Machine-learning estimates, not calculations

Task: estimate the ML-r2SCAN+rVV10 result for SrAs(10-10) [P-62m] covered by Na(100) [Im-3m] (remark: this method failed a lab check: work of separation).
Answer: work of separation 0.74 J/m²

Task: estimate the ML-r2SCAN+rVV10 result for Fm-3m Rh2P(110) on Pnma Ni2Si(101).
Answer: work of separation 3.63 J/m²

Q: What does ML-r2SCAN+rVV10 give for SrZrN2(10-14) [R-3m] covered by Co(110) [Fm-3m] (remark: this method failed a lab check: work of separation)?
A: The work of separation is 2.44 J/m².

Task: estimate the ML-r2SCAN+rVV10 result for C(110) [Fd-3m] covered by DyH2(111) [Fm-3m] (remark: this method failed a lab check: work of separation).
Answer: work of separation 3.34 J/m²

Task: estimate the ML-r2SCAN+rVV10 result for P6422 TaSi2(10-10) on P63/mmc Zr2InN(10-10).
Answer: work of separation 2.77 J/m²

Task: estimate the ML-r2SCAN+rVV10 result for RbLuS2(0001) [R-3m] covered by Nd(0001) [P6_3/mmc] (remark: this method failed a lab check: work of separation).
Answer: work of separation 0.26 J/m²

Q: What does ML-r2SCAN+rVV10 give for LaZn5(0001) [P6/mmm] covered by TaSi2(0001) [P6_422]?
A: The work of separation is 3.04 J/m².

Task: estimate the ML-r2SCAN+rVV10 result for LaNi2(111) [Fd-3m] covered by TmAu(110) [Pm-3m].
Answer: work of separation 2.21 J/m²

Q: What does ML-r2SCAN+rVV10 give for Ge2ON2(110) [Cmc2_1] covered by MoS2(0001) [R3m]?
A: The work of separation is 0.37 J/m².

Q: What does ML-r2SCAN+rVV10 give for Pm-3m Ti3AlN(110) on F-43m InP(100) (remark: this method failed a lab check: work of separation)?
A: The work of separation is 3.65 J/m².

Q: What does ML-r2SCAN+rVV10 give for MgGeN2(010) [Pna2_1] covered by Cu6Sn5(001) [C2/c] (remark: this method failed a lab check: work of separation)?
A: The work of separation is 1.36 J/m².

Task: estimate the ML-r2SCAN+rVV10 result for Pd4Se(100) [P-42_1c] covered by CrB4(100) [Pnnm].
Answer: work of separation 4.52 J/m²

Q: What does ML-r2SCAN+rVV10 give for PrCd(110) [Pm-3m] covered by NbPd3(001) [I4/mmm]?
A: The work of separation is 3.11 J/m².

Q: What does ML-r2SCAN+rVV10 give for CaWO4(001) [I4_1/a] covered by LuS(100) [Fm-3m] (remark: this method failed a lab check: work of separation)?
A: The work of separation is 1.37 J/m².

Task: estimate the ML-r2SCAN+rVV10 result for LaZn(110) [Pm-3m] covered by LuIr2(110) [Fd-3m].
Answer: work of separation 3.76 J/m²

Task: estimate the ML-r2SCAN+rVV10 result for HfB2(10-11) [P6/mmm] covered by Ru(0001) [P6_3/mmc].
Answer: work of separation 4.57 J/m²

Q: What does ML-r2SCAN+rVV10 give for Pm-3m HoHg(110) on I4/mmm Ca4As2O(103) (remark: this method failed a lab check: work of separation)?
A: The work of separation is 1.59 J/m².

Q: What does ML-r2SCAN+rVV10 give for IrF3(10-14) [R-3c] covered by HfO2(100) [Pca2_1]?
A: The work of separation is 2.47 J/m².

Task: estimate the ML-r2SCAN+rVV10 result for Ca4As2O(001) [I4/mmm] covered by ScAl3(100) [Pm-3m] (remark: this method failed a lab check: work of separation).
Answer: work of separation 0.88 J/m²

Task: estimate the ML-r2SCAN+rVV10 result for TiCoSb(110) [F-43m] covered by Pd3Te2(010) [Cmcm] (remark: this method failed a lab check: work of separation).
Answer: work of separation 2.12 J/m²

Q: What does ML-r2SCAN+rVV10 give for P21212 Pd7Se4(010) on Pm-3m YZn(100)?
A: The work of separation is 3.82 J/m².

Task: estimate the ML-r2SCAN+rVV10 result for Nb3B4(101) [Immm] covered by TbZn(110) [Pm-3m].
Answer: work of separation 3.45 J/m²

Q: What does ML-r2SCAN+rVV10 give for MgPd(110) [Pm-3m] covered by Ta2AlC(0001) [P6_3/mmc]?
A: The work of separation is 3.59 J/m².

Task: estimate the ML-r2SCAN+rVV10 result for LaPb3(111) [Pm-3m] covered by Ag3Sn(100) [Pmmn].
Answer: work of separation 1.41 J/m²

Task: estimate the ML-r2SCAN+rVV10 result for Im-3m Fe(100) on P21/m HfSe3(001) (remark: this method failed a lab check: work of separation).
Answer: work of separation 1.63 J/m²

Q: What does ML-r2SCAN+rVV10 give for K(111) [Im-3m] covered by Pt(110) [Fm-3m]?
A: The work of separation is 2.05 J/m².

Task: estimate the ML-r2SCAN+rVV10 result for 4H SiC(11-20) covered by RuB2(001) [Pmmn] (remark: this method failed a lab check: work of separation).
Answer: work of separation 2.99 J/m²

Q: What does ML-r2SCAN+rVV10 give for CdS(100) [F-43m] covered by KSmS2(10-14) [R-3m]?
A: The work of separation is 0.75 J/m².

Q: What does ML-r2SCAN+rVV10 give for ZrTe(10-10) [P-6m2] covered by HfN(100) [Fm-3m]?
A: The work of separation is 1.19 J/m².

Q: What does ML-r2SCAN+rVV10 give for GaN(111)A [F-43m] covered by Ge4As2Te7(0001) [R-3m]?
A: The work of separation is 1.17 J/m².

Task: estimate the ML-r2SCAN+rVV10 result for Cu(001) on Si-terminated Mo3Si(110) (remark: this method has passed no lab check, and failed one on pairs that react).
Answer: work of separation 3.42 J/m²

Task: estimate the ML-r2SCAN+rVV10 result for Immm Ti3B4(001) on P-31c Ti6O(10-10).
Answer: work of separation 3.49 J/m²